| crystal | symmetry | system | theory | remark | result |
|---|---|---|---|---|---|
| a-Si-Al-Sc-Sr-O-N (cation ratio Si:Al:Sc:Sr = 37:35:20:8, N/(N+O) = 0.11) | - | - | ML-HSE06 | a learned potential made the glass | estimated E_gap (incl. tail states) 4.72 eV |
| amorphous Si70Ge22Al8 oxide | - | - | ML-r²SCAN+rVV10 | a learned potential made the glass | density ρ 2.58 g cm⁻³ |
| thallium copper hafnium sulfide (TlCuHfS3) | P21/m | interstitial hafnium (Hf_i) | ML-HSE06 | further charges may be stable | (1+/0) defect level above the top of the valence band 1.49 eV |
| amorphous SiO2/HfO2 gate stack with 3.6×10¹⁴ cations/cm² in its 50% Ra–50% W oxide dipole layer | - | - | ML-r2SCAN | a learned potential made the glass; this method failed a lab check; the HfO2 is largely crystalline | shift in threshold voltage -0.810 V |
| La2NiC2 | P-3m1 | - | ML-HSE06 | - | estimated E_gap 0.00 eV |
| a-SiPbOx (Si:Pb = 65:35) | - | - | ML-r²SCAN+rVV10 | a learned potential made the glass | density ρ 4.63 g cm⁻³ |
| OPt2Zn3 | P6/mmm | - | ML-r2SCAN | - | ΔH_f -0.70 eV per atom |
| vanadium pentafluoride (VF5) | C2/m | - | ML-HSE06 | - | estimated E_gap 4.76 eV |
| ML HfS2 contacted by PtTe | - | - | ML-r²SCAN+rVV10 | - | unrelaxed work of adhesion 0.28 J/m^2 |
| Be4Cr3SO16 | Pmn21 | gallium replacing beryllium (GaBe) | ML-HSE06 | further charges may be stable | (1+/0) defect level above the top of the valence band 2.31 eV |
| AsN2H | P212121 | (001) slab | ML-r2SCAN | - | surface energy per unit area 0.68 J/m^2 |
| intermetallic Hf2CoMo | C2/m | - | ML-r²SCAN+rVV10 | - | bulk elastic modulus 154 GPa |